Values estimated by a neural network for known or invented materials (not simulated directly).

According to ML-r2SCAN meta-GGA, Sn4TlC2 in Cmcm has a plasma frequency of 4.0 eV. According to ML-r2SCAN meta-GGA, Y2MgPt2 in P4/mbm has a plasma frequency of 4.1 eV.